Machine-learning estimates, not calculations

alpha-Al2O3 (space group R-3c), C on O's site next to a vacancy of Al
functional: estimated DFT-HSE06
pairing energy (positive if bound) for Fermi energy at the conduction band edge: -1.54 eV

α-quartz SiO2 (space group P3221), Sn on Si's site next to Zn on Si's site
functional: ML-predicted DFT-HSE06
remark: shallow levels aren't counted
transition level ε(−/2−) measured from the VBM: 2.94 eV

HfO2 (hafnium dioxide) (space group Pca21), pair made of substitutional carbon on the oxygen site and substitutional nickel on the hafnium site
functional: surrogate DFT-HSE06
remark: shallow levels aren't counted
transition level ε(4+/2+) measured from the VBM: 2.56 eV

AlN (aluminum nitride), silver diffusing interstitially, net charge 0
functional: estimated DFT-HSE06
migration barrier: 0.63 eV